These notes report only estimates from a machine-learned model of what the named methods would give, not calculations or measurements. Some random noise has been added.

The entry for Pt(111) bonded to CeO2(111) (fluorite type) with 1.1e15 Si atoms per square centimetre in between (remark: this method failed a lab check: a work of adhesion's change between two substrates) records the surrogate r2SCAN+rVV10 relaxed separation work (lower of the values for leaving the impurity on the film or on the substrate) as 1.6 J m-2.
Turning to Ni(001) bonded to O-terminated PtCoO2(0001) (delafossite type) with Cl at a dose of 6.3e14 cm^-2 in between (remark: not checked against measurements), the surrogate DFT-r2SCAN interfacial work of separation (both surfaces relaxed, impurity retained by the one that binds it more strongly) amounts to about 0.2 J m-2.
For Ti(0001) in contact with WC-terminated W2C(110) (ζ-Fe2N type) across an interface containing 2.5e14 atoms/cm² of Mg (remark: not checked against measurements), the film-substrate work of separation (including relaxation, with the impurity remaining on the surface where it is more stable) expected from surrogate DFT-r2SCAN is 4.43 J m-2.
Modelling Sn(100) on CeO2(111) (fluorite type) with 10.5 B atoms per square nanometre between them (remark: this method failed a lab check: a work of adhesion's change between two substrates) with surrogate r2SCAN+rVV10, one finds that the relaxed adhesion energy (work per area to split the interface, minimized over which surface keeps the impurity) is 0.62 J m-2.
The surrogate DFT-r2SCAN relaxed adhesion energy (work per area to split the interface, minimized over which surface keeps the impurity) for Ag(111) in contact with Al-terminated Ti2AlC(0001) (211 MAX type) across an interface containing 3.1 atoms of F per square nanometre (remark: not checked against measurements) is 1.5 J m-2.
The surrogate r2SCAN+rVV10 number for the relaxed separation work (lower of the values for leaving the impurity on the film or on the substrate) of an interface holding B at a dose of 2.0e14 cm^-2 between Ga(010) and W2C(111) (ζ-Fe2N type) (remark: this method has passed no lab check, and failed one on pairs that react) is about 2.6 J m-2.
The short answer is that the surrogate r2SCAN+rVV10 interfacial work of separation for a layer of La(001) on a substrate of La2O3(0001) (A-type sesquioxide type) with an amount of Mn equivalent to 1 ML sandwiched between them (remark: this method failed a lab check: a work of adhesion's change between two substrates) is about 0.9 J m-2.
